Surrogate-model predictions

compound  functional  remark  work of separation [J/m^2]
CuZn(110)/tetragonal zirconia-type ZrO₂(101) interface  ML-predicted r2SCAN+rVV10  this method failed a lab check: a work of adhesion's change between two substrates  0.73
R-3 Mo3Te4(11-20) on Cmc21 MoP2(111)  ML-predicted r2SCAN+rVV10  -  0.86
Fm-3m Al(111) on R-3c CaCO3(10-14)  ML-predicted r2SCAN+rVV10  this method failed a lab check: work of separation  0.52
cubic ThN(100) with an anti-ThCr2Si2-type Gd₂BiO₂(101) overlayer  ML-predicted r2SCAN+rVV10  -  1.65